Values estimated by a neural network for possibly hypothetical materials (not first-principles results)

We ran ML-r²SCAN on BaMg₆Pd₂ (P4/mmm) and found that its absorption of a small sphere in water (700 to 1350 nm) is 3.3 μm²/μm³.
When La₄SmGa₃Cu₂ (P2/m) is calculated with ML-r²SCAN, the absorption of a small sphere in water (700 to 1350 nm) is 4.9 μm²/μm³.
When IrMn₃Ga₂ (Ibam) is calculated with ML-r²SCAN, the absorption of a small sphere in water (700 to 1350 nm) is 4.7 μm²/μm³.
When ScYC (P3m1) is calculated with ML-r²SCAN, the absorption of a small sphere in water (700 to 1350 nm) is 8.3 μm²/μm³.
We ran ML-r²SCAN on Ru2AuAl3 (Cmmm) and found that its absorption of a small sphere in water (700 to 1350 nm) is 6.6 μm²/μm³.
We ran ML-r²SCAN on Y2AuAl7 (P-4m2) and found that its absorption of a small sphere in water (700 to 1350 nm) is 3.7 μm²/μm³.
We ran ML-r²SCAN on Ni₃InSn (P2₁/m) and found that its absorption of a small sphere in water (700 to 1350 nm) is 5.8 μm²/μm³.
When Ti₂Mn₃Pt (R3̄m) is calculated with ML-r²SCAN, the absorption of a small sphere in water (700 to 1350 nm) is 3.9 μm²/μm³.
We ran ML-r²SCAN on La₃RhPd₂ (Cmmm) and found that its absorption of a small sphere in water (700 to 1350 nm) is 6.9 μm²/μm³.
When Ti5GaAl4 (P4/mmm) is calculated with ML-r²SCAN, the absorption of a small sphere in water (700 to 1350 nm) is 6.8 μm²/μm³.
When Tm₅Cu₃Te₃As₂ (Amm2) is calculated with ML-r2SCAN+rVV10, the absorption of a small sphere in water (700 to 1350 nm) is 7.4 μm²/μm³.
We ran ML-r²SCAN on BaNi₄Pt₈ (I4/mmm) and found that its absorption of a small sphere in water (700 to 1350 nm) is 3.8 μm²/μm³.
We ran ML-r²SCAN on Hf₆Sr₂N (C2/m) and found that its absorption of a small sphere in water (700 to 1350 nm) is 5.9 μm²/μm³.
We ran ML-r²SCAN on CsMg₅Ag₂ (Immm) and found that its absorption of a small sphere in water (700 to 1350 nm) is 4.2 μm²/μm³.
We ran ML-r²SCAN on Mg₃B₄N (R3̄m) and found that its absorption of a small sphere in water (700 to 1350 nm) is 10 μm²/μm³.
When CrCo₄N (P4/mmm) is calculated with ML-r²SCAN, the absorption of a small sphere in water (700 to 1350 nm) is 3.8 μm²/μm³.
We ran ML-r²SCAN on Pd₆Rh₅As (Immm) and found that its absorption of a small sphere in water (700 to 1350 nm) is 2.5 μm²/μm³.
When Ti₄Nb₆Zn₅C₃N₂ (I4/mmm) is calculated with ML-r²SCAN, the absorption of a small sphere in water (700 to 1350 nm) is 4.5 μm²/μm³.
When Au₂GaPt (R3̄m) is calculated with ML-r²SCAN, the absorption of a small sphere in water (700 to 1350 nm) is 3.8 μm²/μm³.
When Fe₇Al (C2/m) is calculated with ML-r²SCAN, the absorption of a small sphere in water (700 to 1350 nm) is 5.3 μm²/μm³.
We ran ML-r²SCAN on Hf2Zr4GaPd (P42/n) and found that its absorption of a small sphere in water (700 to 1350 nm) is 4.0 μm²/μm³.
We ran ML-r²SCAN on ThNi4Al8 (I4/mmm) and found that its absorption of a small sphere in water (700 to 1350 nm) is 5.0 μm²/μm³.
We ran ML-r²SCAN on Ca₂PGe (Amm2) and found that its absorption of a small sphere in water (700 to 1350 nm) is 5.3 μm²/μm³.
When Mg₄AcNb₃O₁₂ (Im3̄m) is calculated with ML-r²SCAN, the absorption of a small sphere in water (700 to 1350 nm) is 8.5 μm²/μm³.